Surrogate-model predictions

compound; case; theory; remark; CBM-referenced depth of ε(0/-1) [eV]
cubic ZnS; single Cu atom replacing Zn directly beside Cd at a site normally held by Zn; ML-HSE06; shallow levels aren't counted; 2.47